Hf6O5 [C2/m] was studied in ML-DFT (r2SCAN), where its largest principal plasma frequency equals 3.2 eV.
CaCr2Se4 [Fd-3m] was studied in ML-r2SCAN and HSE06, where its electronic contribution to the polarizability equals 27 Å³ per formula unit.